Within ML-r²SCAN+rVV10, MgPuNa2Te2S2 (P2/m) (remark: without LO-TO splitting) is found to have an ω_max(Γ) of 303 cm-1.
RuCoSi2 (Cm) was studied in ML-r²SCAN, where its ΔEf equals -0.46 eV/atom.
Within an ML model of the study of a defect (r²SCAN, against HSE06's band edges, with one trapped carrier's self-interaction removed), a hydrogen interstitial in SnMg15Te16 (I-43m) (remark: further charges may be stable) is found to have an E_form (mid-gap Fermi level, growth conditions favoring the defect) of 1.14 eV.
Oxygen diffusing interstitially in Ba3TiO6 (R3c) (ion charge: 2, path: the easiest) was studied in ML-HSE06 on a learned potential's paths, where its migration energy ΔEm equals 1.00 eV.
Within ML-r²SCAN+rVV10, a neutral vacancy on the sulfur sublattice in Mg3Sr2S5 (Pnnm) (sulfur-rich environment) is found to have an E_form of 4.66 eV.
Within ML-r²SCAN, MgBa2TeO6(111) surface (Fm-3m) (from the bulk band edges) is found to have an ionisation energy of 4.33 eV.
Within ML-HSE06, a vacancy on the tellurium sublattice in Sr2OTe (P4/nmm) (remark: further charges may be stable) is found to have a transition level ε(+/0) measured from the VBM of 2.42 eV.
Within ML-r²SCAN+rVV10 with HSE06 band edges, hexagonal SrAg5(0001) on top of orthorhombic ZnCl2(100) (remark: this method failed a lab check) is found to have a Schottky barrier Φn of 1.55 eV.
the interface of Al0.5In0.5As with MgTe0.3125Se0.6875 (substrate: InP(001)) was studied in ML-HSE06 + spin-orbit coupling (remark: this method failed a lab check), where its valence band step from MgSe0.6875Te0.3125 to In0.5Al0.5As equals 0.77 eV.
Within ML-r²SCAN+rVV10 with HSE06 band edges, P4/mmm Sr2Nb5O9(001) on C2221 Y3TaO7(110) (remark: this method failed a lab check) is found to have a Schottky barrier Φn of 0.98 eV.
SnGa5In8 (I-4) was studied in ML-r²SCAN, where its unscreened plasma frequency equals 5.07 eV.
Within ML-r²SCAN, amorphous Co70Zr22Al8 (remark: a learned potential made the glass; the modulus is about 15% above a fully relaxed glass's) is found to have an elastic modulus (E) of 130 GPa.
A substitutional silicon impurity at the aluminum site in Al2Ra2O5 (Ima2) was studied in ML-HSE06 (remark: further charges may be stable), where its transition level ε(+/0) measured from the VBM equals 3.73 eV.
CaSnCl6 (Fm-3m) was studied in ML-r²SCAN, where its incompressibility equals 24.9 GPa.
Sr2GeO4 (P21/c) was studied in ML-r²SCAN (remark: without LO-TO splitting), where its ω_max(Γ) equals 799 cm-1.
Within ML-r²SCAN, Cu2Ba(001) surface (I4/mmm) is found to have a WF of 2.23 eV.
A substitutional nitrogen impurity at the oxygen site in AuAgBa4O6 (Cmcm) was studied in ML-r²SCAN with HSE06 band edges (remark: further charges may be stable), where its transition level ε(+/0) measured from the VBM equals 0.76 eV.
C15H14N2OSe (P-1) was studied in ML-r²SCAN+rVV10, where its hole effective mass equals 7.8 m_0.
Within ML-r²SCAN+U, AlInCoNiW4O16 (C2/c) is found to have an electron band mass of 6.6 m_0.
NpAuRbCl6 (P21) was studied in ML-r²SCAN+rVV10, where its modulus of rigidity (G) equals 5.5 GPa.
ErAs on β-Ga2O3(100) was studied in ML-r²SCAN, where its interfacial energy equals -2.40 J m-2.
Within ML-r²SCAN with HSE06 band edges, Ta2AlC on GaAs(110) (remark: this method failed a lab check) is found to have a Schottky barrier Φn of 0.28 eV.
Within ML-r²SCAN+rVV10, the Pd_P + P_Pd antisite pair in PdRb4P2Se8 (C2/m) (charge: 0) is found to have an energy cost of swapping two nearby atoms of 2.35 eV.
Within ML-r²SCAN+rVV10, cubic V(100) grown on trigonal CaMg2Bi2(10-11) (remark: this method failed a lab check) is found to have a work of separation (WoS) of 1.64 J m-2.